Estimates, from a fitted model

Columns: ML-estimated ionization energy [eV]; ML-estimated atomic volume [Å³]
CdH4C3SO3Cl, 7.5 12.72
CuTi0.91Sn1.09S4, 5.4 19.72
Zn0.5Sn1.5N2, 5.2 13.97
CH6NSiCl3, 7.7 14.65
CH6NSnF3, 7.4 10.12
Mo3 O9 Tm2, 5.4 12.08
Ce1 Li2 Sb2, 4.0 25.1
RbBeCdBr5, 7.5 32.1